Predictions of a model fitted to DFT for real and hypothetical materials (not simulated directly).

ML-HSE06+D3 run on RaMg5Ga2Si2As6 [No. 14] finished: ρ_calc = 4.52 g cm⁻³